Estimated by a model fitted to DFT

## monoclinic HfO$_{2}$, Si$_\text{O}$–Sr$_\text{Hf}$
ML-HSE results
remark: shallow levels aren't counted
(0/-) acceptor level above the valence band: 3.43 eV

## tetragonal ZrO$_{2}$, migration of the zinc interstitial, doubly positive
ML-estimated HSE results
migration barrier: 1.77 eV

## GaN, migration of the iodine interstitial, triply positive
ML-r²SCAN results
migration barrier: 1.34 eV

## beta-Ga$_{2}$O$_{3}$, K$_\text{Ga}$–Ga$_\text{i}$
estimated HSE results
remark: shallow levels aren't counted
(2+/+) double donor level above the valence band: 0.73 eV

## 4H-SiC, carbon-vacancy-assisted migration of carbon-site cadmium, doubly positive
estimated HSE results
migration barrier: 4.71 eV